Surrogate-model predictions

Os(0001)/TiSi-terminated Mn5Si3-type Ti5Si3(10−11) stack / ML-predicted r²SCAN+rVV10 (remark: this method has passed no lab check, and failed one on pairs that react) / work of separation W_sep 4.23 J m⁻²
P63/mmc AlTi4N3(0001) on C2/m CoGe(100) / ML-predicted r²SCAN+rVV10 / work of separation W_sep 4.25 J m⁻²
B32 LiGa(111)/cubic YMg(110) / ML-predicted r²SCAN+rVV10 / work of separation W_sep 1.37 J m⁻²
orthorhombic Sc2Se3(001)/cubic C(111) / ML-predicted r²SCAN+rVV10 / work of separation W_sep 1.73 J m⁻²
MgCu2-type NdPt2(110)/monoclinic SrNb2O6(010) / ML-predicted r²SCAN+rVV10 (remark: this method failed a lab check: work of separation) / work of separation W_sep 1.6 J m⁻²
trigonal Pr2O3(0001)/tetragonal Bi2O2Se(101) / ML-predicted r²SCAN+rVV10 / work of separation W_sep 0.64 J m⁻²
monoclinic Ni5Ge3(110)/A15 Nb3Te(100) / ML-predicted r²SCAN+rVV10 / work of separation W_sep 3.75 J m⁻²
K(110)/Mg-terminated cubic perovskite-type KMgF3(001) stack / ML-predicted r²SCAN+rVV10 (remark: this method failed a lab check: a work of adhesion's change between two substrates) / work of separation W_sep 0.32 J m⁻²
P63mc CdS(10-10) on Imm2 SrSi6N8(010) / ML-predicted r²SCAN+rVV10 / work of separation W_sep 0.81 J m⁻²
monoclinic CoGe(100)/orthorhombic FeAl6(001) / ML-predicted r²SCAN+rVV10 / work of separation W_sep 3 J m⁻²
Pm-3m MgAg(110) on I4/mcm Ir3Si(110) / ML-predicted r²SCAN+rVV10 / work of separation W_sep 3.81 J m⁻²
Sc(0001) on Ti-ended Ti2AlN(0001) (211 MAX structure) / ML-predicted r²SCAN+rVV10 (remark: this method has passed no lab check, and failed one on pairs that react) / work of separation W_sep 3.6 J m⁻²
tetragonal CoPt(001)/tetragonal AgIn5Se8(001) / ML-predicted r²SCAN+rVV10 (remark: this method failed a lab check: work of separation) / work of separation W_sep 2.25 J m⁻²
Pm-3m ThRh3(110) on I41/a BaWO4(001) / ML-predicted r²SCAN+rVV10 (remark: this method failed a lab check: work of separation) / work of separation W_sep 1.01 J m⁻²
P2/c YTaO4(001) on Pnma NaMgF3(010) / ML-predicted r²SCAN+rVV10 / work of separation W_sep 1.67 J m⁻²
monoclinic Ni3Sn4(001)/orthorhombic Ba3P4(110) / ML-predicted r²SCAN+rVV10 (remark: this method failed a lab check: work of separation) / work of separation W_sep 1.07 J m⁻²
orthorhombic CaNb2O4(100)/tetragonal AlGaAs2(100) [zincblende (110)] / ML-predicted r²SCAN+rVV10 / work of separation W_sep 0.97 J m⁻²
orthorhombic LaRh(111)/L12 ThRh3(110) / ML-predicted r²SCAN+rVV10 / work of separation W_sep 3.29 J m⁻²
Pb(111)/Sr-terminated cubic perovskite-type SrMoO3(001) stack / ML-predicted r²SCAN+rVV10 (remark: this method has passed no lab check, and failed one on pairs that react) / work of separation W_sep 0.73 J m⁻²
cubic MgAu(111)/hexagonal CaIn2P2(0001) / ML-predicted r²SCAN+rVV10 (remark: this method failed a lab check: work of separation) / work of separation W_sep 1.82 J m⁻²
cubic LaRh2(100)/rhombohedral MoS2(0001) / ML-predicted r²SCAN+rVV10 (remark: this method failed a lab check: work of separation) / work of separation W_sep 1.41 J m⁻²
CuPd(110) on NbC(110) (rock salt structure) / ML-predicted r²SCAN+rVV10 (remark: this method has passed no lab check, and failed one on pairs that react) / work of separation W_sep 3.68 J m⁻²
Ir(001)/Nb-terminated aluminium diboride-type NbB2(0001) stack / ML-predicted r²SCAN+rVV10 (remark: this method has passed no lab check, and failed one on pairs that react) / work of separation W_sep 7.17 J m⁻²
I4/mmm WSi2(110) on Fd-3m YIr2(100) / ML-predicted r²SCAN+rVV10 / work of separation W_sep 3.93 J m⁻²